Estimates for ideal, clean interfaces

Formula, Theory, Remark, Interface separation energy [J m-2]
MgCO3(10-14) covered by MoSe2(0001), estimated r2SCAN+rVV10, -, 0.3
GeF2(101) covered by Al(100), estimated r2SCAN+rVV10, this method failed a lab check: work of separation, 0.7